Estimated by a model fitted to DFT

At the ML-predicted HSE06 level, a Sc–S defect pair (Sc_Si–S_Si) in diamond cubic Si [Fd-3m] shows a binding energy (positive if they attract) (Fermi level at mid-gap) of 1.91 eV.
At the estimated r2SCAN level, vacancy-mediated Pt diffusion on the Si sublattice in fluorite-type NiSi₂ [Fm-3m] shows a migration barrier of 1.83 eV.
According to surrogate HSE06, a W–Mo defect pair (W_Hf–Mo_Hf) in polar orthorhombic HfO₂ [Pca2₁] has a binding energy (positive if they attract) (between neutral defects) of 0.15 eV.
According to estimated HSE06, Li on Zr's site next to W on Si's site in ZrSiO4 [I41/amd] has a binding energy (positive if they attract) (Li_Zr(0) + W_Si(+2) → Li_Zr–W_Si(+2)) of 0.57 eV.
At the estimated r2SCAN level, Mn diffusing interstitially in zinc-blende ZnTe [F-43m] (charge state +2) shows a migration barrier of 0.48 eV.
At the ML-HSE06 level, a P–Be defect pair (P_C–Be_C) in 4H-SiC shows a binding energy (positive if they attract) (Fermi level at the conduction band's bottom) of 0.94 eV.
At the ML-r2SCAN level, W diffusing interstitially in bixbyite In₂O₃ [Ia-3] (charge state +3) shows a migration barrier of 1.71 eV.
According to surrogate HSE06, As diffusing interstitially in rhombohedral LaAlO₃ [R-3c] (charge state +5) has a migration barrier of 2.68 eV.
At the ML-HSE06 level, a Si–In defect pair (Si_Sn–In_Sn) in rutile SnO₂ [P4₂/mnm] (remark: shallow levels aren't counted) shows a transition level above valence band (+1/0) of 0.4 eV.
According to ML-HSE06, interstitial Cr next to interstitial H in zinc-blende SiGe [F-43m] (an ordered alloy) has a binding energy (positive if they attract) (Cr_i(+1) + H_i(-1) → Cr_i–H_i(0)) of 1.11 eV.
According to surrogate HSE06, Mg on Si's site next to interstitial Cr in alpha-quartz SiO2 [P3221] has a binding energy (positive if they attract) (Mg_Si(-1) + Cr_i(+1) → Mg_Si–Cr_i(0)) of 3.79 eV.
According to surrogate HSE06, a vacancy–Cd defect pair (V_N–Cd_Al) in wurtzite AlN [P6₃mc] has a binding energy (positive if they attract) (Cd_Al(-1) + v_N(0) → Cd_Al–v_N(-1)) of 1.4 eV.
At the ML-HSE06 level, As on S's site next to As on S's site in 2H-MoS2 [P63/mmc] shows a binding energy (positive if they attract) (between neutral defects) of 0.68 eV.
At the ML-r2SCAN level, Ge diffusing interstitially in cuprite Cu₂O [Pn-3m] (charge state +4) shows a migration barrier of 0.83 eV.
According to ML-predicted HSE06, Ge diffusing interstitially in monoclinic ZrO₂ [P2₁/c] (charge state +2) has a migration barrier of 2.94 eV.
According to ML-predicted HSE06, Hf migration by the vacancy mechanism in GaSb [F-43m] (zinc-blende, on Ga's site, paired with a vacancy of Ga, charge -2) has a migration barrier of 1.99 eV.